Calculated results with some random noise added

HfO2 [Pca21], C_O substitution / approximate HSE06 / transition level for -1/-2 relative to the VBM 3.33 eV
4H-SiC, extra, interstitial H atom beside As in place of one Si atom / approximate HSE06 / pair binding energy for a Fermi level at the valence band's top -0.41 eV